Estimated by a model fitted to DFT

We ran surrogate HSE on H interstitial migration in zinc-blende ZnTe (q = -1) and found that its migration barrier is 0.88 eV.

We ran surrogate r²SCAN on Si-vacancy-assisted migration of Si-site W in fluorite-type NiSi2 and found that its migration barrier is 2.2 eV.

We ran surrogate r²SCAN on Sb migration by the vacancy mechanism in Ta (Im-3m) (bcc, on Ta's site, paired with a vacancy of Ta) and found that its migration barrier is 1.02 eV.

We ran estimated HSE on F migration by the interstitial mechanism in SrTiO3 (I4/mcm) (tetragonal, charge +1) and found that its migration barrier is 2.1 eV.

When Ta migration by the interstitial mechanism in ZrSiO4 (I41/amd) (zircon-type, charge +5) is calculated with estimated HSE, the migration barrier is 1.13 eV.

We ran surrogate HSE on C migration by the interstitial mechanism in Si2N2O (Cmc21) (orthorhombic, charge 0) and found that its migration barrier is 1.99 eV.

When Ru migration by the interstitial mechanism in InP (F-43m) (zinc-blende, charge +2) is calculated with surrogate r²SCAN, the migration barrier is 1.24 eV.

When Pd interstitial migration in rhombohedral YOF (q = +2) is calculated with estimated r²SCAN, the migration barrier is 2.03 eV.

When W migration by the interstitial mechanism in GaN (P63mc) (wurtzite, charge 0) is calculated with estimated r²SCAN, the migration barrier is 1.49 eV.

We ran ML-predicted HSE on Ru interstitial migration in zinc-blende BAs (q = +2) and found that its migration barrier is 2.69 eV.

When Cr migration by the interstitial mechanism in CaF2 (Fm-3m) (fluorite-type, charge 0) is calculated with ML-r²SCAN, the migration barrier is 1.31 eV.

When Si-vacancy-assisted migration of Si-site In in 4H-SiC (q = +1) is calculated with ML-r²SCAN, the migration barrier is 6.7 eV.

When O-vacancy-assisted migration of O-site Se in θ-Al2O3 (q = -2) is calculated with estimated HSE, the migration barrier is 4.74 eV.

When Se interstitial migration in rutile GeO2 (q = 0) is calculated with ML-predicted r²SCAN, the migration barrier is 0.73 eV.

We ran estimated r²SCAN on N interstitial migration in zinc-blende CdTe (q = -1) and found that its migration barrier is 0.92 eV.

We ran ML-estimated r²SCAN on Si-vacancy-assisted migration of Si-site Ba in diamond-cubic Si (q = -4) and found that its migration barrier is 2.63 eV.

When P interstitial migration in zinc-blende GaSb (q = +1) is calculated with ML-r²SCAN, the migration barrier is 0.63 eV.

When Sn-vacancy-assisted migration of Sn-site Fe in rutile SnO2 (q = 0) is calculated with surrogate r²SCAN, the migration barrier is 3.4 eV.

When Mo migration by the interstitial mechanism in WSe2 (P63/mmc) (bulk 2H, charge 0) is calculated with surrogate HSE, the migration barrier is 1.44 eV.

We ran estimated r²SCAN on Ti interstitial migration in zinc-blende ZnS (q = +2) and found that its migration barrier is 1.25 eV.

We ran ML-estimated HSE on I interstitial migration in diamond-cubic C (q = +1) and found that its migration barrier is 6.26 eV.

When vanadium interstitial migration in β-Ga2O3 (q = +4) is calculated with ML-HSE, the migration barrier is 0.98 eV.

When P interstitial migration in zinc-blende ZnSe (q = 0) is calculated with estimated r²SCAN, the migration barrier is 0.74 eV.

We ran ML-predicted r²SCAN on Ni interstitial migration in tetragonal ZrO2 (q = +2) and found that its migration barrier is 2.31 eV.

When As interstitial migration in rhombohedral LiTaO3 (q = +5) is calculated with estimated r²SCAN, the migration barrier is 3.13 eV.

We ran ML-r²SCAN on Se interstitial migration in bulk 2H-WS2 (q = -2) and found that its migration barrier is 1.26 eV.

When O-vacancy-assisted migration of O-site N in polar orthorhombic HfO2 (q = +1) is calculated with ML-predicted HSE, the migration barrier is 1.3 eV.

When Zr interstitial migration in ordered zinc-blende SiGe (q = +2) is calculated with ML-predicted HSE, the migration barrier is 1.97 eV.

When Sn interstitial migration in cuprite Cu2O (q = +2) is calculated with ML-HSE, the migration barrier is 0.84 eV.

When Zn-vacancy-assisted migration of Zn-site Mn in wurtzite ZnO (q = +3) is calculated with ML-HSE, the migration barrier is 1.98 eV.

When S interstitial migration in garnet Y3Al5O12 (q = -2) is calculated with ML-HSE, the migration barrier is 1.13 eV.

When Co interstitial migration in zinc-blende AlAs (q = 0) is calculated with ML-r²SCAN, the migration barrier is 0.44 eV.